According to ML-DFT (r2SCAN), orthorhombic La₄NiIn₃ [Pmm2] has a D(E_F) of 0.80 per eV per atom.